Estimated by a model fitted to DFT

Within estimated r2SCAN+rVV10, the RuB$_{2}$(110)/wurtzite CuI(10$\bar{1}$0) interface (remark: this method failed a lab check: work of separation) is found to have a work of separation of 1.01 J/m².
R-3m As(0001) on Pnnm CuSe2(010) was studied in estimated r2SCAN+rVV10, where its work of separation equals 0.34 J/m².
the PtGe$_{2}$(010)/Rb$_{2}$Se(111) interface was studied in estimated r2SCAN+rVV10 (remark: this method failed a lab check: work of separation), where its work of separation equals 0.35 J/m².
Within estimated r2SCAN+rVV10, cubic cesium hexachloroplatinate (111) grown on trigonal CaZn₂P₂(0001) is found to have a work of separation of 0.39 J/m².
the HfH$_{2}$(112)/YB$_{2}$(10$\bar{1}$0) interface was studied in estimated r2SCAN+rVV10, where its work of separation equals 4.19 J/m².
Within estimated r2SCAN+rVV10, P213 CoSi(100) on Fm-3m MgSe(100) (remark: this method failed a lab check: work of separation) is found to have a work of separation of 0.88 J/m².
P63/mmc Be(10-10) on P21/m PbTi3O7(100) was studied in estimated r2SCAN+rVV10 (remark: this method failed a lab check: work of separation), where its work of separation equals 1.08 J/m².
the Sr$_{2}$TiO$_{4}$(001)/PaOBr$_{3}$(10$\bar{1}$) interface was studied in estimated r2SCAN+rVV10, where its work of separation equals 0.27 J/m².
Within estimated r2SCAN+rVV10, C2/m CuAl(10-1) on P4/mbm Nb3Si2(111) is found to have a work of separation of 3.39 J/m².
Within estimated r2SCAN+rVV10, the LaTe(100)/Ti$_{3}$Al(10$\bar{1}$0) interface is found to have a work of separation of 2.16 J/m².
Within estimated r2SCAN+rVV10, the Ni$_{2}$Si(001)/Fe$_{2}$O$_{3}$(10$\bar{1}$1) interface (remark: this method failed a lab check: work of separation) is found to have a work of separation of 2.28 J/m².
Ni(001) on AlN(10$\bar{1}$0) was studied in estimated r2SCAN+rVV10 (remark: this method failed its lab check), where its work of separation equals 2.78 J/m².
the NiB(111)/TiGa$_{3}$(001) interface was studied in estimated r2SCAN+rVV10, where its work of separation equals 3.24 J/m².
Within estimated r2SCAN+rVV10, Ca(111) on layered boron nitride-structured BN(0001) (remark: this method failed its lab check) is found to have a work of separation of 0.18 J/m².
P63/mmc Be(10-10) on Pmc21 ScAlN2(100) [wurtzite (11-20)] was studied in estimated r2SCAN+rVV10 (remark: this method failed a lab check: work of separation), where its work of separation equals 2.03 J/m².
the NbIr$_{3}$(110)/Ni$_{3}$Se$_{2}$(10$\bar{1}$1) interface was studied in estimated r2SCAN+rVV10, where its work of separation equals 2.8 J/m².
Within estimated r2SCAN+rVV10, the YSF(0001)/BeTe(111)B interface is found to have a work of separation of 1.05 J/m².
Pnma MoGe2(001) on Pnma Ni2Ge(100) was studied in estimated r2SCAN+rVV10, where its work of separation equals 2.87 J/m².
Within estimated r2SCAN+rVV10, the Co$_{2}$Si(100)/Sr$_{3}$SiO(010) interface (remark: this method failed a lab check: work of separation) is found to have a work of separation of 1.71 J/m².
the Zr$_{2}$InN(0001)/Co$_{2}$MnAl(100) interface was studied in estimated r2SCAN+rVV10, where its work of separation equals 4.56 J/m².
Within estimated r2SCAN+rVV10, the TaP(103)/Cu(100) interface is found to have a work of separation of 2.88 J/m².
the TiH$_{2}$(112)/Ag(110) interface was studied in estimated r2SCAN+rVV10, where its work of separation equals 1.69 J/m².
Within estimated r2SCAN+rVV10, Ce(001) on TiAl-terminated Ti$_{3}$AlN(111) (remark: this method has passed no lab check, and failed one on pairs that react) is found to have a work of separation of 2.82 J/m².
the ScGe$_{2}$(021)/orthorhombic SrZrO$_{3}$(001) interface was studied in estimated r2SCAN+rVV10 (remark: this method failed a lab check: work of separation), where its work of separation equals 1.13 J/m².
Pm-3m Ti3AlN(110) on I4/mmm In(001) was studied in estimated r2SCAN+rVV10, where its work of separation equals 2.92 J/m².
Within estimated r2SCAN+rVV10, the HfRu(100)/Ba$_{3}$V$_{2}$O$_{8}$(01$\bar{1}$2) interface (remark: this method failed a lab check: work of separation) is found to have a work of separation of 1.33 J/m².
the TiGe$_{2}$(001)/Er(0001) interface was studied in estimated r2SCAN+rVV10, where its work of separation equals 2.99 J/m².
Within estimated r2SCAN+rVV10, the NdS(100)/TiSb$_{2}$(110) interface is found to have a work of separation of 1.27 J/m².
P4/mmm TiAl(110) on R-3m NaInSe2(11-20) was studied in estimated r2SCAN+rVV10 (remark: this method failed a lab check: work of separation), where its work of separation equals 1.65 J/m².
Within estimated r2SCAN+rVV10, the ScGe$_{2}$(021)/TaRu(101) interface is found to have a work of separation of 3.41 J/m².
Within estimated r2SCAN+rVV10, the Yb(111)/K$_{2}$SnCl$_{6}$(110) interface (remark: this method failed a lab check: work of separation) is found to have a work of separation of 1.87 J/m².
C2/m Nb6C5(11-1) on C2/m Ni3Sn4(001) was studied in estimated r2SCAN+rVV10, where its work of separation equals 2.77 J/m².